None of the values below was calculated or measured; each is a machine-learned estimate of what the named method would yield. Some random noise has been added.

Modelling an extra Au atom between lattice sites located at the Si3Ge(001)/amorphous Y2Zr2O7 boundary (remark: an idealized interface; a learned potential made the glass) with ML-r2SCAN, one finds that the interfacial segregation energy is -1.80 eV.
Q: What is the ML-r2SCAN best-site segregation energy for the Mo_i defect at the junction of LaGe and Ge(110) (remark: an idealized interface)? A: -1.80 eV.
Within the ML-r2SCAN approximation, the segregation energy (energy change on moving the dopant from inside the semiconductor to its most stable interface site) for substitutional Mg on the Si site at the junction of Sr and SiGe(001) (remark: an idealized interface) takes the value about -1.4 eV.
Turning to the Na_i defect at an interface site in the YRh/Si(111) stack (remark: an idealized interface), the ML-r2SCAN segregation energy amounts to -1.1 eV.
Applied to one Fe atom in an interstitial position at the buried interface of Cu-covered Ge(110) (remark: an idealized interface), ML-r2SCAN gives the best-site segregation energy as about -1.60 eV.
In this work, the segregation energy (best interface site versus semiconductor bulk, negative values favour pile-up) for the C_Si substitutional defect at the Si(001) face beneath a layer of Zr2Ag (remark: an idealized interface) at the ML-r2SCAN level is -1.0 eV.
With ML-r2SCAN, the bulk-to-interface segregation energy for P on a host lattice site at an interface site in the Sr (fcc)/Si(111) stack (remark: an idealized interface) is -1.92 eV.
Turning to Mo at an interstitial site where Ru2Si meets SiGe(001) (remark: an idealized interface), the ML-r2SCAN solute segregation energy (energy with the dopant at its preferred interface site less that with it in the semiconductor) amounts to about -2.1 eV.
For the minimum segregation energy (interface minus semiconductor interior, at the most favourable site) of P substituting for Si located at the Si(110)/ZrH boundary (remark: an idealized interface), ML-r2SCAN yields about -1.1 eV.
The table lists the ML-r2SCAN segregation energy per atom (most stable interface position minus a position inside the semiconductor) for substitutional As in the interfacial region of YGe/Si(110) (remark: an idealized interface) as about -1.0 eV.
Note that the ML-r2SCAN dopant segregation energy (best interface site relative to the semiconductor interior, negative if the interface is preferred) for substitutional Ga on the Ge site at the boundary between Ge(001) and a film of Ru (remark: an idealized interface) is -0.5 eV.
With ML-r2SCAN, the interfacial dopant segregation energy for the amorphous Y0.6B0.4O1.5/Si(001) interface with an interstitial Mo atom (remark: an idealized interface; a learned potential made the glass) is about -0.06 eV.
In the case of S occupying one Si site located at the Si(001)/ZrNi3 (relaxed from COD 1523228) boundary (remark: an idealized interface), the interfacial segregation energy from ML-r2SCAN is -2.2 eV.
